Values estimated by a neural network for possibly hypothetical materials (not first-principles results)

ScPSe₄ in No. 2
functional: ML-G0W0 with spin-orbit coupling
predicted band gap: 2.33 eV

scandium titanium sulfide (Sc₂Ti₇S₁₃) in No. 36
functional: ML-HSE
predicted band gap: 0.70 eV

ZnCa₄H₂O₄·2H₂O in No. 14
functional: ML-HSE
predicted band gap: 5.50 eV

calcium lanthanum gold telluride (CaLaAuTe₃) in No. 63
functional: ML-HSE
predicted band gap: 1.38 eV

Na₄MnIn₄Pb₃Cl₂₄ in No. 12
functional: ML-GW (G0W0 from HSE06)
predicted band gap: 4.91 eV

lanthanum magnesium nickel phosphide (LaMgNi₂P₂) in No. 164
functional: ML-HSE06 with spin-orbit coupling
predicted band gap: 0.00 eV

barium hafnium vanadium oxide (Ba₂HfVO₆) in No. 139
functional: ML-HSE
predicted band gap: 2.42 eV

rubidium barium neptunium oxide (Rb₂BaNp₂O₇) in No. 2
functional: ML-HSE
predicted band gap: 2.81 eV

bismuth nickel oxide (Bi₅Ni₂O₁₂) in No. 12
functional: ML-HSE
predicted band gap: 0.04 eV

AsBrH₂ in No. 40
functional: ML-HSEsol
predicted band gap: 3.62 eV

BaSi₇P₁₀ in No. 1
functional: ML-GW (G0W0 from r2SCAN)
predicted band gap: 1.52 eV

cobalt niobium selenide (CoNb₃Se₈) in No. 187
functional: ML-HSE
predicted band gap: 0.00 eV

Fe₅SiO₂N₅ in No. 186
functional: ML-HSE
predicted band gap: 1.84 eV

Cu₂VO₃(AsO₄) in No. 8
functional: ML-HSE
predicted band gap: 3.70 eV

CNS₂F₅ in No. 186
functional: ML-DD-RSH-CAM with spin-orbit coupling
predicted band gap: 7.98 eV

CaCoF₆·2H₂O in No. 14
functional: ML-HSE
predicted band gap: 4.50 eV